Estimated by a model fitted to DFT

At the ML-estimated r²SCAN+rVV10 level, P63/mmc Nb2AlC(0001) on C2/c CaAl4O7(100) (remark: this method failed a lab check: work of separation) shows a work of separation of 2.26 J/m². According to ML-estimated r²SCAN+rVV10, tetragonal ZnSiAs₂(100)/stannite-type Ag₂ZnSnS₄(001) has a work of separation of 0.47 J/m². At the ML-estimated r²SCAN+rVV10 level, Fm-3m ScS(100) on P-3m1 Hf2N2S(01-11) (remark: this method failed a lab check: work of separation) shows a work of separation of 1.17 J/m². According to ML-estimated r²SCAN+rVV10, monoclinic NbAs₂(001)/antifluorite K₂Te(110) (remark: this method failed a lab check: work of separation) has a work of separation of 0.77 J/m².